1. AgTa₃S₆ (space group P321): ML-r²SCAN+rVV10 modulus of elasticity in shear 30.0 GPa